Surrogate-model predictions

| compound | space group | system | theory | result |
|---|---|---|---|---|
| HfO$_2$ | Pca2$_1$, no. 29 | substitutional calcium impurity at the hafnium site adjacent to a substitutional beryllium impurity at the hafnium site | surrogate HSE06 | binding energy (positive if they attract) (Be_Hf(-2) + Ca_Hf(-2) → Be_Hf–Ca_Hf(-4)) -0.31 eV |
| 4H-SiC | - | substitutional vanadium impurity at the silicon site adjacent to a substitutional platinum impurity at the silicon site | ML-predicted HSE06 | binding energy (positive if they attract) (Pt_Si(-2) + vanadium_Si(-1) → Pt_Si–vanadium_Si(-3)) -0.4 eV |